Rough figures, taken from calculations and perturbed at random.

System: Bi (0001)/YF3 (111) (β-YF3 type) (remark: this method failed a lab check: a work of adhesion's change between two substrates); functional: approximate r2SCAN+rVV10; W_sep: about 0.3 J/m².
For a film of tetragonal Ca4As2O (001) on cubic Cu3NbS4 (110), the W_sep at the approximate r2SCAN+rVV10 level of theory is 1.07 J/m².
[approximate r2SCAN+rVV10] The W_sep for Pm-3m FeNi3(100) on Pnma TiSi(210) is about 3.6 J/m².
With the approximate r2SCAN+rVV10 functional, the W_sep for a film of cubic Mg2Ge (110) on rhombohedral KPrO2 (10-14) works out to 1.3 J/m².
Note on Pnma SnSe(100) on I-42m Cu2ZnSiTe4(103): W_sep with approximate r2SCAN+rVV10 is about 0.52 J/m².
Our approximate r2SCAN+rVV10 estimate of the W_sep for Fe (110)/Ga2O3 (11−20) (corundum structure) (remark: this method failed a lab check: a work of adhesion's change between two substrates) is about 2.94 J/m².
The approximate r2SCAN+rVV10 W_sep for a film of β-Mo2N (001) on tetragonal Ta4N5 (001) is 4.20 J/m².
The approximate r2SCAN+rVV10 result for the W_sep of a film of fcc Ag (111) on hexagonal Cr2AlC (0001) is 3.3 J/m².
In the case of Au (001)/Si-terminated Mo5Si3 (110) (W5Si3 type), the W_sep from approximate r2SCAN+rVV10 is about 2.35 J/m².
The approximate r2SCAN+rVV10 result for the W_sep of a film of fcc Al (110) on trirutile MgTa2O6 (101) (remark: this method failed a lab check: work of separation) is about 1.16 J/m².
Approximate r2SCAN+rVV10 | a film of orthorhombic Zn2SnO4 (101) [spinel (111)] on zircon-type YVO4 (110) | W_sep | about 0.28 J/m²
Checked the approximate r2SCAN+rVV10 W_sep for P63mc AlN(11-20) on C2/c Nb2O5(100) and got 2.4 J/m².
Approximate r2SCAN+rVV10 W_sep for a film of c-BN (110) on X1-La2SiO5 (100): 1.38 J/m².
Property: W_sep; system: a film of B2 YAg (100) on C49 ZrSi2 (010); approximate r2SCAN+rVV10 value: about 4.1 J/m².
